These calculated values have been blurred a little, so none is exact.

Property: E$_m$ (3D); system: migration of the He interstitial in zinc-blende GaAs (q=0); approximate hybrid DFT (HSE06) value: 0.5 eV.
[approximate hybrid DFT (HSE06)] The charge-state transition level (1−/0) referenced to the VBM for Si on As's site next to Si on As's site in zinc-blende GaAs (F-43m) is 0.2 eV.
Property: interface segregation energy with respect to a bulk-like site in Al$_{0.25}$Ga$_{0.75}$As; system: interfacial In occupying Al or Ga lattice sites in the Al$_{0.25}$Ga$_{0.75}$As/GaAs(001) heterostructure (areal density 1.56 × 10¹⁴ cm⁻²); approximate DFT (r2SCAN) value: about -0.03 eV.
Next is the Li–Li complex (LiZn–LiZn) in zinc-blende ZnSe, where approximate hybrid DFT (HSE06) puts the metastable charge-state transition level (1−/0) under the CBM at about 1.86 eV.
If you need the lowest energy found at a separation of 3.55 Å relative to the nearest-neighbor pair (charge state 0) for F on O's site next to Zn on Ga's site in β-Ga2O3 (C2/m), approximate DFT (r2SCAN) gives about 0.6 eV.
If approximate DFT (r2SCAN) is used for migration of the Hf interstitial in rhombohedral LaAlO$_3$ (q=+4) (remark: In r2SCAN a form with the displaced host atom further from the guest, or the host further rearranged, lies up to 0.5 eV below the lowest compact form), the resulting E$_m$ (3D) is 3.29 eV.
The predicted charge-state transition level (1+/3+) referenced to the VBM for the H–vacancy complex (H$_{i}$–V$_{O}$) in sinoite (Si$_2$N$_2$O) (remark: v_O–H_i(+3) is lower with its parts further apart; the atom fills the vacancy), using approximate PBE0, is 0.25 eV.
With exchange and correlation described by approximate DFT (r2SCAN), the E$_m$ (3D) for Cl migration by the vacancy mechanism in ZnTe (F-43m, zinc-blende, on Te's site, paired with a vacancy of Te, charge +1) is about 1.7 eV.
At the approximate hybrid DFT (HSE06) level, the charge-state transition level (3+/4+) referenced to the VBM for the Zn–N complex (ZnGa–NO) in InGaZnO$_4$ (P2/m, chemically ordered alloy) (remark: the host may rearrange around N_O–Zn_Ga(+4); N_O–Zn_Ga(+4) may not be converged; N_O–Zn_Ga(+3) may not be converged) is about 0.63 eV.
Result for rhombohedral CuAlO$_2$ (01$\bar{1}$2) grown on TaRuSb (110), approximate r2SCAN+rVV10 level, ideal work of separation: about 1.78 J/m2.
The approximate r2SCAN+rVV10 with HSE06 band edges number for the valence band discontinuity ΔE$_v$ (positive if higher in Bi$_2$Se$_3$) of the In2Se3-tet/Bi$_2$Se$_3$ vdW heterojunction (remark: unreliable, as it has next to no gap; this method failed a lab check: barrier for holes) is -0.75 eV.
For the H–In complex (H$_{i}$–In$_{Ge}$) in diamond-cubic Ge (Fd$\bar{3}$m), approximate hybrid DFT (HSE06) gives the association energy for Fermi level in the middle of the gap (> 0 is attractive) as 1.0 eV.
Q: What is the approximate DFT (r2SCAN) ΔE vs. main interface site (In site, InP atomic layer 1) for interfacial Al occupying Ga or In lattice sites in the In$_{0.5}$Ga$_{0.5}$As/InP(001) heterostructure (areal density 1.43 × 10¹⁴ cm⁻²)? A: about 0.0 eV.
Q: What is the approximate HSE06 with spin–orbit coupling valence band discontinuity ΔE$_v$ (positive if higher in InAs$_{0.125}$P$_{0.875}$) for the InAs$_{1-x}$P$_x$ (x = 0.875)/In$_x$Ga$_{1-x}$As (x = 0.875) heterojunction, coherently strained to (001)-oriented InP? A: about -0.59 eV.
Entry for the Cl–C complex (ClO–CO) in α-Al$_2$O$_3$ (R$\bar{3}$c) (remark: C_O–Cl_O(+7) has rearranged away from the named sites; C_O–Cl_O(+7) may not be converged; the host may rearrange around C_O–Cl_O(+7); C_O(+6) may not be converged): approximate hybrid DFT (HSE06) association energy for C$_{O}$[6+] + Cl$_{O}$[1+] -> (C$_{O}$–Cl$_{O}$)[7+] (> 0 is attractive) = -1.9 eV.
